Crystal & Space group & Method & Electron Frohlich coupling \\
\hline
LaYTa2O8 & No. 47 & ML-DFT-r2SCAN & 3.3 \\
Zn2Ca(BO3)2 & No. 12 & ML-DFT-r2SCAN & 2.4 \\
Bi10O12(CrO4)3 & No. 5 & ML-DFT-r2SCAN & 8 \\
Cd2Ag2S4O13 & Pm & ML-DFT-r2SCAN & 4 \\
Tl2Sn2S3 & C2/c & ML-r²SCAN+rVV10 and r²SCAN & 1.3 \\
Ca2Ga2Se3S2 & P-3m1 & ML-r²SCAN+rVV10 and r²SCAN & 0.6 \\
FrMg3Sc2Pa3O14 & No. 187 & ML-DFT-r2SCAN & 9 \\
Sm2S3 & No. 62 & ML-DFT-r2SCAN & 1.1 \\
Rb9Y3B8O21 & No. 7 & ML-DFT-r2SCAN & 4 \\
Sr2RaAs2 & No. 72 & ML-r²SCAN+rVV10 and r²SCAN & 1.1 \\
CaMnSiS4 & I222 & ML-DFT-r2SCAN & 3.1 \\
W3MoTe4Se4 & No. 187 & ML-r²SCAN+rVV10 and r²SCAN & 0.04 \\